{"formula": "In0.5Ga0.5As/MgS0.25Se0.75 interface, coherently strained to (001)-oriented GaAs", "xc": "ML-HSE06+SOC", "remark": "this method failed a lab check", "valence band step from MgS0.25Se0.75 to In0.5Ga0.5As [eV]": 2.00}
{"formula": "amorphous Nb62Co38 oxynitride with 30% N", "xc": "ML-r²SCAN+rVV10", "remark": "a learned potential made the glass", "ρ [g/cc]": 5.20}
{"formula": "melt-quenched amorphous GaSeS (atomic ratio Ga:Se:S = 4:50:46)", "xc": "ML-r²SCAN+rVV10", "remark": "a learned potential made the glass", "tensile modulus [GPa]": 11.4}
{"formula": "sulvanite-type Cu3VSe4(100)/orthorhombic SnS(100)", "xc": "ML-r²SCAN+rVV10", "remark": "this method failed a lab check", "work of separation W_sep [J m⁻²]": 0.65}
{"formula": "melt-quenched amorphous Al–Nb–Zr–Si–O (11.7 at.% Al, 11.4 at.% Nb, 8.3 at.% Zr, 2 at.% Si and 66.6 at.% O)", "xc": "ML-r²SCAN+rVV10", "remark": "a learned potential made the glass", "ρ [g/cc]": 4.32}
{"formula": "cubic AlAs(110) deposited on Ruddlesden-Popper Ba2ZrS4(001)", "xc": "ML-r²SCAN+rVV10 with HSE06 band edges", "valence band step from Ba2ZrS4 to AlAs [eV]": 1.03}
{"formula": "Ir(110) contact to ML SnO", "xc": "ML-r²SCAN+rVV10 with HSE06 band edges", "remark": "this method failed a lab check", "Φ_Bn [eV]": 2.10}
{"formula": "melt-quenched amorphous Zr–Si–La–O (18.9 at.% Zr, 12.8 at.% Si, 2 at.% La and 66.3 at.% O)", "xc": "ML-r²SCAN+rVV10", "remark": "a learned potential made the glass", "ρ [g/cc]": 4.34}
{"formula": "orthorhombic Pt2Cr", "sg": "Cmcm", "xc": "ML-DFT (r2SCAN)", "plasma frequency ω_p [eV]": 3.26}
{"formula": "orthorhombic NiFr3H7", "sg": "Fmm2", "xc": "ML-hybrid DFT (HSE06)", "estimated bandgap [eV]": 3.20}
{"formula": "melt-quenched amorphous C:H (79 at.% C and 21 at.% H, ρ = 2.854 g/cm³)", "xc": "ML-r²SCAN+rVV10", "remark": "a learned potential made the glass", "tensile modulus [GPa]": 597}
{"formula": "orthorhombic Pt3Ta2Se8", "sg": "Pbam", "case": "substitutional Mo impurity at the Ta site", "xc": "ML-r²SCAN with HSE06 band edges", "remark": "further charges may be stable", "(0/+1) level relative to the valence band maximum [eV]": 0.81}
{"formula": "amorphous Hf39Ba35N26 oxynitride with 50% N", "xc": "ML-r²SCAN+rVV10", "remark": "a learned potential made the glass", "tensile modulus [GPa]": 72}
{"formula": "melt-quenched amorphous Ta–Si–Y–O (12.5 at.% Ta, 10.2 at.% Si, 10.2 at.% Y and 67.1 at.% O)", "xc": "ML-DFT (r2SCAN)", "remark": "a learned potential made the glass", "formation energy [eV per atom]": -3.21}
{"formula": "Sr6Mn4V2Bi3", "sg": "C2/m", "xc": "ML-r²SCAN+rVV10", "estimated bandgap [eV]": 0.00}
{"formula": "Nb2CS2 contact to ML WSi2N4", "xc": "ML-r²SCAN+rVV10 with HSE06 band edges", "remark": "this method failed a lab check", "Φ_Bn [eV]": 2.37}
{"formula": "rhombohedral Co5Fe6Mg (11-20) surface", "sg": "R3m", "xc": "ML-DFT (r2SCAN)", "workfunction [eV]": 4.60}
{"formula": "cubic Ta2Ti2LaNa3O12", "sg": "Pn-3", "xc": "ML-hybrid DFT (HSE06)", "remark": "without LO-TO splitting", "highest phonon wavenumber at q = 0 (without LO–TO splitting) [cm-1]": 909}
{"formula": "melt-quenched amorphous Mg–Al–O (26.8 at.% Mg, 18.6 at.% Al and 54.6 at.% O)", "xc": "ML-r²SCAN+rVV10", "remark": "a learned potential made the glass", "ρ [g/cc]": 3.00}
{"formula": "rhombohedral Sn3Ba14As12", "sg": "R3", "xc": "ML-r²SCAN+rVV10", "estimated bandgap [eV]": 1.16}
{"formula": "CaZr2", "sg": "Cmcm", "case": "(110) surface", "xc": "ML-DFT (r2SCAN)", "workfunction [eV]": 2.83}
{"formula": "Be4Te3S", "sg": "P-4m2", "case": "Te vacancy", "xc": "ML-DD-RSH-CAM", "remark": "further charges may be stable", "(0/+1) level relative to the valence band maximum [eV]": 1.62}
{"formula": "monoclinic CaGa4O7(20-1) with a hexagonal Zr(0001) overlayer", "xc": "ML-r²SCAN+rVV10 with HSE06 band edges", "remark": "this method failed a lab check", "Φ_Bn [eV]": 0.22}
{"formula": "W3Ni gate on amorphous HfO2, interfacial oxygen 4.5 nm⁻²", "xc": "ML-DFT (r2SCAN)", "remark": "a learned potential made the glass; this method failed a lab check", "metal gate effective work function [eV]": 4.35}
{"formula": "tetragonal magnesium orthotitanate", "case": "substitutional Al impurity at the Ti site", "xc": "ML-r²SCAN with HSE06 band edges", "remark": "further charges may be stable", "acceptor ionization energy (−1/0) [eV]": 1.37}
{"formula": "β-Al0.75Ga1.25O3/β-Al0.25In0.5Ga1.25O3 interface, coherently strained to (001)-oriented β-AlIn0.25Ga0.75O3", "xc": "an ML model of a dielectric-dependent hybrid+SOC", "remark": "this method failed a lab check", "conduction band step from β-Al0.75Ga1.25O3 to β-Al0.25In0.5Ga1.25O3 [eV]": -0.86}
{"formula": "melt-quenched amorphous TaSb (atomic ratio Ta:Sb = 23:77)", "xc": "ML-r²SCAN+rVV10", "remark": "a learned potential made the glass", "formation energy [eV per atom]": 0.06}
{"formula": "melt-quenched amorphous CoYSiB (atomic ratio Co:Y:Si:B = 49:8:10:33)", "xc": "ML-DFT (r2SCAN)", "remark": "a learned potential made the glass; the modulus is about 15% above a fully relaxed glass's", "tensile modulus [GPa]": 186}
{"formula": "triclinic Fe2V13", "sg": "P-1", "xc": "ML-DFT (r2SCAN)", "plasma frequency ω_p [eV]": 3.95}
{"formula": "amorphous Al60Si26B14 oxynitride with 80% N", "xc": "ML-r²SCAN with HSE06's shift", "remark": "a learned potential made the glass; this method failed a lab check", "estimated Tauc optical gap [eV]": 4.40}
{"formula": "melt-quenched amorphous Si–Mg–Al–O (21.6 at.% Si, 11.4 at.% Mg, 4.9 at.% Al and 62 at.% O)", "xc": "ML-DFT (r2SCAN)", "remark": "a learned potential made the glass", "estimated bandgap energy with band tails included [eV]": 4.36}
{"formula": "cubic AlAuZr", "sg": "F-43m", "case": "migration of the Au interstitial, path: the easiest", "xc": "ML-r²SCAN on a learned potential's paths", "migration energy ΔE_m [eV]": 1.26}